ML estimates for possibly hypothetical materials:

ML-r²SCAN predicts that ordered HfCo₆Sn₃.₅Ge₀.₅ (space group P3̄) has a lowest bare plasma energy over all polarisations of 1.68 eV. ML-r²SCAN predicts that Hf₁₈S₁₉ (space group P3₁21) has a total DOS at the Fermi energy of 0.212 per eV per atom.